Approximate values from a learned model for real and hypothetical materials (not first-principles results)

We ran ML-r2SCAN on the (111̄) face of monoclinic TaScO₄ (P2/c, monoclinic) and found that its predicted energy gap at the surface is 4.28 eV.
When tetragonal AlHfGd₆ (P4/mmm, tetragonal) is calculated with ML-r2SCAN, the largest on-site spin moment (sphere-integrated) is 7.14 μB.
When monoclinic CuGeO₃ (P2₁/m, monoclinic) is calculated with ML-r2SCAN+U, the vibrational contribution to the free energy at 200 K is 62.0 meV/atom.
When monoclinic InPdCa₂O₆ (P2₁/c, monoclinic) is calculated with ML-r2SCAN, the TD is 489 K.